Output of a DFT surrogate for materials that may not exist (not calculations).

| formula | symmetry | functional | result |
|---|---|---|---|
| CuCo3C2 | Pm | ML-r2SCAN | energy of the lowest non-ferromagnetic order relative to the ferromagnetic state -10 meV per magnetic atom |
| elpasolite Rb2KInF6 | - | ML-HSE06 | estimated electronic band gap E_g with SOC included 7.75 eV |
| Ba3NI3 | C2/m | ML-r²SCAN+rVV10 shifted to the HSE06 gap | estimated offset of the absorption onset above the band gap 0.371 eV |
| Mg3Ti3Mn2Ni2O15 | Cm | ML-r2SCAN | energy separation to the next conduction band 0.20 eV |